ML estimates for materials that may not exist (not calculations)

When a substitutional Sn impurity at the Sb site in BaKSb in P-62m is calculated with ML-HSE06 (remark: further charges may be stable), the (-/0) defect level below the bottom of the conduction band is 0.55 eV.

We ran ML-r2SCAN on Sn2Cd2Na3Rb in Pm and found that its predicted smallest valence-to-conduction band separation at the same k-point is 0.35 eV.

When Ca5P2O2 in Cmc21 is calculated with ML-r2SCAN+rVV10 shifted to the HSE06 gap, the refractive index extrapolated to infinite wavelength is 2.41.

When a substitutional K impurity at the Cd site in Hf5PdCd6F36 in P321 is calculated with ML-r2SCAN+rVV10, against HSE06's band edges, the distance of the deepest charge transition level from the closer band edge is 1.66 eV.

We ran ML-r2SCAN on InCu2Zr2 in P42/mnm and found that its Debye characteristic temperature is 360 K.

When P63/mmc Zr(10-11) deposited on P63/mmc MoS2(0001) is calculated with ML-r2SCAN+rVV10, the interface dipole is -1.08 eV.

We ran ML-r2SCAN on Cs2SnGe3O9 in P63/m and found that its predicted Eg^dir (with SOC) is 3.78 eV.

We ran ML-r2SCAN on Al3Mn17Sc2Hf6 in P31m and found that its absorption cross section per unit volume of a small sphere in water from 400 to 700 nm is 14.1 μm²/μm³.

When Pb6Sc3LaSr2 in Pm is calculated with ML-r2SCAN, the ωp,min is 1.32 eV.

When DyRbCs2Cl6 in Fm-3m is calculated with ML-r2SCAN+rVV10 shifted to the HSE06 gap, the Abbe value is 44.3.

We ran ML-r2SCAN + SOC on Sc2CaTe4 in Pnma and found that its SOC-induced valence-band spin splitting is 0.00 meV.

We ran ML-r2SCAN on SrGeIn in Pnma and found that its elastic modulus (E) is 62 GPa.